The following values are all machine-learning estimates of the named functional's results, rather than calculations or measurements. Some random noise has been added.

Within ML-HSE06, the interstitial binding energy (relative to the existing neutral cluster and a distant neutral interstitial, positive if bound) for Fe at an interstitial site bound to the vacancy-dopant cluster Al3V in silicon comes to 2.45 eV.
Note on a monovacancy with one Ga and three S substituted in its first shell in Ge: total association energy (energy released when the vacancy and all dopants come together, all species neutral) with ML-HSE06 is 6.8 eV.
In this work, the pair dissociation energy (energy needed to split the neutral pair into isolated neutral defects) for the first-neighbour pair formed by substitutional Re on the Ti site and the Au_i defect in TiO2 (P42/mnm) at the ML-HSE06 level is 0.21 eV.
For reference, the ML-r2SCAN+rVV10 work of adhesion (energy per area to part the interface into relaxed surfaces, leaving the impurity where the energy is lower) for the Ni(001)-on-TiO2-ended cubic perovskite-type SrTiO3(001) interface carrying 6.6 atoms of F per square nanometre (remark: this method failed a lab check: a work of adhesion's change between two substrates) is 1.14 J/m².
As for an interface between amorphous Ti0.8B0.2O1.63N0.18 and SiGe(001) containing the Pd_i defect (remark: an idealized interface; a learned potential made the glass), the interface segregation energy with ML-r2SCAN comes out at -0.5 eV.
For the interfacial segregation energy of an extra C atom between lattice sites in the interfacial region of amorphous La0.8Si0.2O1.6/Si(001) (remark: an idealized interface; a learned potential made the glass), ML-r2SCAN yields -2.5 eV.
According to ML-HSE06, the interstitial trapping energy (energy before capture minus energy after, neutral charge states throughout) for the defect in germanium made by adding interstitial Cu to a single Bi4V defect equals 1.01 eV.
